Estimated by a model fitted to DFT

At the estimated r2SCAN+rVV10 level, the monoclinic Nb2Se(001)/MAX-phase Ti2GaN(10-11) interface shows a work per unit area to separate the interface into two free surfaces of 1.64 J/m².